Rough figures, taken from calculations and perturbed at random

m-HfO₂, hydrogen–zirconium defect pair (Hᵢ–Zr_{Hf})
functional: approximate hybrid DFT (HSE06)
binding energy (isolated defects minus complex) for neutral defects: 0.05 eV

β-Si₃N₄ [P6₃/m], hafnium–germanium defect pair (Hf_{Si}–Ge_{Si})
functional: approximate hybrid DFT (HSE06)
binding energy (isolated defects minus complex) for neutral defects: 0 eV

2H-WSe₂, nitrogen–chlorine defect pair (N_{Se}–Cl_{Se})
functional: approximate hybrid DFT (HSE06)
binding energy (isolated defects minus complex) for p-type limit, E_F = E_v: 0.68 eV

molybdenite (MoS₂) [P6₃/mmc], rhenium–carbon defect pair (Re_{Mo}–C_{S})
functional: approximate hybrid DFT (HSE06)
remark: the donor level of Re_Mo is probably too deep
binding energy (isolated defects minus complex) for (C_{S}-Re_{Mo})′ formed from C_{S}′ + Re_{Mo}×: 0.83 eV

rutile TiO2 [P42/mnm], Mg on Ti's site next to Nb on Ti's site
functional: approximate hybrid DFT (HSE06)
remark: sensitive to the host's soft mode; the host may rearrange around Mg_Ti–Nb_Ti(+1)
binding energy (isolated defects minus complex) for (Mg_{Ti}-Nb_{Ti})• formed from Mg_{Ti}× + Nb_{Ti}•: -0.26 eV

low quartz (SiO₂), sulfur–hafnium defect pair (S_{O}–Hf_{Si})
functional: approximate hybrid DFT (HSE06)
remark: some electrons of Hf_Si–S_O(-2) may be the host's own; the host may rearrange around Hf_Si–S_O(-2)
binding energy (isolated defects minus complex) for n-type limit, E_F = E_c: 1.56 eV

beta-Ga₂O₃ [C2/m], lithium–beryllium defect pair (Li_{Ga}–Be_{Ga})
functional: approximate hybrid DFT (HSE06)
binding energy (isolated defects minus complex) for E_F = E_v + E_g/2: -0.52 eV

antiferrodistortive SrTiO₃, vacancy–magnesium defect pair (Va_{O}–Mg_{Ti})
functional: approximate hybrid DFT (HSE06)
remark: sensitive to the host's soft mode; the perfect host can distort, which the reference lacks; the host may rearrange around Mg_Ti–v_O(+2); the host may rearrange around Mg_Ti(0)
binding energy (isolated defects minus complex) for (Mg_{Ti}-Va_{O})•• formed from Mg_{Ti}× + Va_{O}••: 0.03 eV

α-Al₂O₃, zirconium–yttrium defect pair (Zr_{Al}–Y_{Al})
functional: approximate hybrid DFT (HSE06)
remark: some electrons of Y_Al–Zr_Al(-2) may be the host's own
binding energy (isolated defects minus complex) for (Y_{Al}-Zr_{Al})′′ formed from Y_{Al}× + Zr_{Al}′ + e⁻: 0.81 eV

wurtzite AlN [P63mc], Hf on Al's site next to Zn on Al's site
functional: approximate hybrid DFT (HSE06)
binding energy (isolated defects minus complex) for (Hf_{Al}-Zn_{Al})× formed from Hf_{Al}• + Zn_{Al}′: 0.79 eV

HfZrO₄ [Pc], nitrogen–nitrogen defect pair (N_{O}–N_{O}), ordered alloy
functional: approximate hybrid DFT (HSE06)
binding energy (isolated defects minus complex) for (N_{O}-N_{O})′′ formed from N_{O}′ + N_{O}′: -0.16 eV

zinc blende GaAs, hydrogen–magnesium defect pair (Hᵢ–Mg_{Ga})
functional: approximate hybrid DFT (HSE06)
binding energy (isolated defects minus complex) for E_F = E_v + E_g/2: 0.61 eV

cubic diamond (C), hydrogen–nitrogen defect pair (Hᵢ–N_{C})
functional: approximate hybrid DFT (HSE06)
binding energy (isolated defects minus complex) for (N_{C}-Hᵢ)× formed from N_{C}× + Hᵢ×: 4.32 eV

monoclinic ZrO₂ [P2₁/c], hydrogen–vacancy defect pair (Hᵢ–Va_{O})
functional: approximate hybrid DFT (HSE06)
remark: the atom fills the vacancy
binding energy (isolated defects minus complex) for E_F = E_v + E_g/2: 0.43 eV

hafnon (HfSiO₄), silicon–aluminum defect pair (Si_{Hf}–Al_{Si})
functional: approximate hybrid DFT (HSE06)
remark: Al_Si–Si_Hf can rearrange into a lower defect
binding energy (isolated defects minus complex) for neutral defects: 0.78 eV

hexagonal GaN, vacancy–fluorine defect pair (Va_{Ga}–F_{N})
functional: approximate hybrid DFT (HSE06)
binding energy (isolated defects minus complex) for (F_{N}-Va_{Ga})× formed from F_{N}•• + Va_{Ga}′′: 3.69 eV

rutile SnO₂, niobium–nitrogen defect pair (Nb_{Sn}–N_{O})
functional: approximate hybrid DFT (HSE06)
remark: N_O–Nb_Sn(+6) may not be converged; the host may rearrange around N_O–Nb_Sn(+6); N_O(+5) can rearrange into a lower defect; N_O(+5) may not be converged; the host may rearrange around N_O(+5)
binding energy (isolated defects minus complex) for p-type limit, E_F = E_v: -0.25 eV

diamond-cubic Ge, sulfur–indium defect pair (S_{Ge}–In_{Ge})
functional: approximate hybrid DFT (HSE06)
binding energy (isolated defects minus complex) for neutral defects: 1.65 eV

BN [F-43m], C on B's site next to a vacancy of B
functional: approximate hybrid DFT (HSE06)
binding energy (isolated defects minus complex) for neutral defects: 4.28 eV

bixbyite In₂O₃, silicon–aluminum defect pair (Si_{In}–Al_{In})
functional: approximate hybrid DFT (HSE06)
binding energy (isolated defects minus complex) for n-type limit, E_F = E_c: 0.09 eV

c-Si, nickel–indium defect pair (Niᵢ–In_{Si})
functional: approximate hybrid DFT (HSE06)
binding energy (isolated defects minus complex) for (In_{Si}-Niᵢ)′ formed from In_{Si}′ + Niᵢ×: 0.24 eV

cubic Y2O3 [Ia-3], F on O's site next to interstitial H
functional: approximate hybrid DFT (HSE06)
binding energy (isolated defects minus complex) for (F_{O}-Hᵢ)× formed from F_{O}• + Hᵢ′: 0.95 eV

3C-SiC [F4̄3m], silicon divacancy (Va_{Si}–Va_{Si})
functional: approximate hybrid DFT (HSE06)
remark: v_Si–v_Si(-2) can rearrange into a lower defect; v_Si can rearrange into a lower defect
binding energy (isolated defects minus complex) for (Va_{Si}-Va_{Si})′′ formed from Va_{Si}′ + Va_{Si}′: -0.59 eV

zinc-blende InP [F-43m], Si on In's site next to interstitial H
functional: approximate hybrid DFT (HSE06)
binding energy (isolated defects minus complex) for (Si_{In}-Hᵢ)•• formed from Si_{In}• + Hᵢ•: -0.38 eV